- amorphous SiO2/HfO2 with an oxide layer of 75% Th and 25% Ta: ML-r2SCAN meta-GGA (remark: a learned potential made the glass; this method failed a lab check; the HfO2 is largely crystalline) threshold shift -0.331 V
- amorphous SiO₂/HfO₂ stack with a layer of gallium oxide: ML-r2SCAN meta-GGA (remark: a learned potential made the glass; this method failed a lab check; the HfO2 is largely crystalline) threshold shift 0.134 V
- amorphous SiO₂/HfO₂ with a mixed-oxide dipole layer (75% Nb, 25% Sc): ML-r2SCAN meta-GGA (remark: a learned potential made the glass; this method failed a lab check; the HfO2 is largely crystalline) threshold shift -0.144 V
- amorphous SiO2/HfO2 with an oxide layer of 50% La and 50% Cs: ML-r2SCAN meta-GGA (remark: a learned potential made the glass; this method failed a lab check; the HfO2 is largely crystalline) threshold shift -1.345 V
- WO_x-inserted amorphous SiO₂/HfO₂ at a cation dose of 10.9×10¹⁴ cm⁻²: ML-r2SCAN meta-GGA (remark: a learned potential made the glass; this method failed a lab check; the HfO2 is largely crystalline) threshold shift -0.222 V
- amorphous SiO2/HfO2 with an oxide layer of Nd: ML-r2SCAN meta-GGA (remark: a learned potential made the glass; this method failed a lab check; the HfO2 is largely crystalline) threshold shift -0.574 V
- amorphous SiO₂/HfO₂ with a mixed-oxide dipole layer (75% Mo, 25% B): ML-r2SCAN meta-GGA (remark: a learned potential made the glass; this method failed a lab check; the HfO2 is largely crystalline) threshold shift -0.229 V
- AlO_x-inserted amorphous SiO₂/HfO₂ at a cation dose of 3.6×10¹⁴ cm⁻²: ML-r2SCAN meta-GGA (remark: a learned potential made the glass; this method failed a lab check; the HfO2 is largely crystalline) threshold shift 0.200 V